Machine-learning estimates for real and hypothetical materials (not calculations).

Formula; Symmetry; Method; Constant-volume specific heat capacity at 298 K [J/(g K)]
IrAs3O9; P-1; ML-r2SCAN; 0.409
monoclinic YP5; P2_1/m, No. 11; ML-r2SCAN; 0.518
cubic Ir11Ru4; Fm-3m, No. 225; ML-r2SCAN; 0.145
monoclinic SbOBr3; C2/m, No. 12; ML-r2SCAN+rVV10; 0.298
monoclinic Mo4H5FO2; C2/c, No. 15; ML-r2SCAN+rVV10; 0.404
rhombohedral Ba3In4O9; R3, No. 146; ML-r2SCAN; 0.336
La3Cu9Ni8O25; Ima2; ML-r2SCAN; 0.469
monoclinic Ba2Cu2ThSe5; C2/m, No. 12; ML-r2SCAN+rVV10; 0.236
orthorhombic BaGeN2; Cmce, No. 64; ML-r2SCAN; 0.324
triclinic Li4ScF7; P-1, No. 2; ML-r2SCAN; 1.16
monoclinic Ta4H5FO2; P2_1/c, No. 14; ML-r2SCAN+rVV10; 0.231
cubic Sr2TeS; I2_13, No. 199; ML-r2SCAN+rVV10; 0.290
orthorhombic La3O2F5; Pnma, No. 62; ML-r2SCAN; 0.405
SrAs2Te4; R-3m; ML-r2SCAN+rVV10; 0.226
cubic Sr2ScH6; Fm-3m, No. 225; ML-r2SCAN; 0.528
cubic CsUF7; P2_13, No. 198; ML-r2SCAN; 0.384
monoclinic Ca2Ru3O8; C2/m, No. 12; ML-r2SCAN; 0.485
monoclinic ScMo4As2W2N15; C2/c, No. 15; ML-r2SCAN; 0.357
Sc3CrO6; R-3; ML-r2SCAN+U; 0.659
tetragonal MgSiN2; I-42d, No. 122; ML-r2SCAN; 0.754
Na3SrMnN3; R-3; ML-r2SCAN; 0.654
tetragonal Nb20WO53; P4/m, No. 83; ML-r2SCAN; 0.482
monoclinic Ca4Ge3O10; Cm, No. 8; ML-r2SCAN; 0.603
Tb2Ho4BeGe8O26; C2/c; ML-r2SCAN; 0.376